Surrogate-model predictions

Crystal & Symmetry & Case & Functional & Result \\
\hline
SiC & - & +2 state of Ru_Si with a neighbouring V_Si, 4H & ML-r2SCAN & migration barrier 5.83 eV \\
HfO2 & Pca21 & substitutional indium on the hafnium sublattice paired with selenium in place of one oxygen atom & ML-HSE06 & defect-pair binding energy for In_Hf(-1) + Se_O(0) → In_Hf–Se_O(-1) 0.43 eV \\
rutile TiO2 & - & Be_Ti-Cu_i complex & ML-predicted HSE06 & binding energy of the neutral pair 4.6 eV \\
monoclinic ZrO2 & - & substitutional In on the Zr sublattice paired with a Nb_Zr substitution & estimated HSE06 & binding energy evaluated at the conduction band's bottom -0.13 eV \\